Estimates, from a fitted model

Answer: the room-temperature ML-estimated mean atomic volume of the lanthanum cobalt germanide LaCo3Ge is 15.5 Å³/atom.

Room-temperature ML-estimated atomic volume of NaSb3O8: 11.6 Å³/atom